Within ML-HSE, Ni4YLaSb2P2 (Pm) is found to have a predicted band gap of 0.0 eV. P63/mmc Ti(0001) on R3m Ga3PO7(11-20) was studied in ML-r²SCAN+rVV10 with HSE06 band edges (remark: this method failed a lab check), where its electron barrier equals 0.6 eV. Within ML-DD-r²SCANH with spin-orbit coupling, SnY2Li2BaSe7 (P-1) is found to have a predicted band gap of 2.0 eV. The (11-21) facet of In3LuTe6 (P-31c) was studied in ML-r²SCAN+rVV10, where its surface energy equals 0.4 J/m2. InNbRh2 (Fm-3m) was studied in ML-r²SCAN+rVV10, where its energy of formation equals -0.4 eV/atom. NiAs2 on InP(110) was studied in ML-r²SCAN, where its interface energy equals 0.9 J/m². a-(HfO2)0.438(SiO2)0.379(Y2O3)0.166(La2O3)0.018 was studied in ML-r²SCAN+rVV10 (remark: a learned potential made the glass), where its Young's modulus equals 107 GPa. AuV4Tm (Aea2) was studied in ML-r²SCAN, where its bulk modulus equals 112 GPa. amorphous Al1O0.6N0.6 on Si was studied in ML-r²SCAN with hybrid band edges (remark: a learned potential made the glass; this method failed a lab check), where its electron barrier equals 1.1 eV. Bi2Ga2In4ZnBa3 (P-1) was studied in ML-r²SCAN (remark: without LO-TO splitting), where its top optical phonon equals 194 cm-1. Within ML-HSE, NiSc3Si3 (C2/m) is found to have a predicted band gap of 0.0 eV. a-Ti0.64Si0.36O1.687N0.209 was studied in an ML model of a learned potential, where its density equals 3.5 g/cm³. The (101) facet of V2ZnNa2O7 (P4_2/mnm) was studied in ML-r²SCAN+rVV10, where its surface energy equals 0.6 J/m2. a-Ge22Si9Sb11S58 (at.%) was studied in ML-HSE (remark: a learned potential made the glass), where its predicted gap without tail states equals 2.5 eV. Within ML-r²SCAN, Ga3Zr5 (P6_3/mcm) is found to have a plasma frequency of 2.2 eV. Within ML-HSE06 + spin-orbit coupling, the SiGe (Ge content 6.25%)/SiGe (Ge content 90.625%) heterojunction, (110) orientation, at the in-plane lattice constant of Si (remark: this method failed a lab check) is found to have an electron barrier from the first layer into the second of 0.1 eV. The (100) facet of ordered Sb2Se2.5S0.5 (P2_1/m) was studied in ML-r²SCAN+rVV10, where its surface energy equals 0.2 J/m2. AgKSe (Cmcm) was studied in ML-r²SCAN+rVV10, where its mean lattice thermal conductivity with one isotope of each element at 300 K by the Boltzmann equation in r2SCAN equals 1.0 W/(m K). Within an ML model of a learned potential, amorphous Si84Sr10Al6 oxynitride with 26% N is found to have a density of 2.7 g/cm³. The (120) facet of Ba2OSe (Pnma) was studied in ML-r²SCAN, where its surface energy equals 0.5 J/m2. Within ML-r²SCAN with HSE06 band edges, an Er5Ga3/6H-SiC(0001) Schottky contact (remark: this method failed a lab check; 4f levels left out) is found to have an electron barrier of 0.9 eV. Within ML-HSE, Ta3Ni4Mg7O16 (P2/m) is found to have an energy of formation of -2.4 eV/atom. The (0001) facet of ordered Sc0.5Ga0.5N (R-3m) was studied in ML-r²SCAN, where its ionization energy equals 5.2 eV. a-(Bi2O3)0.509(Ta2O5)0.188(BaO)0.214(Al2O3)0.089 was studied in ML-r²SCAN+rVV10 (remark: a learned potential made the glass), where its density equals 7.6 g/cm³.